La3PdCd3 intermetallic (Imm2, orthorhombic) | ML-r2SCAN | shear modulus: 14.1 GPa
SrMgSn6 intermetallic (Amm2, orthorhombic) | ML-r2SCAN | formation energy: -0.16 eV/atom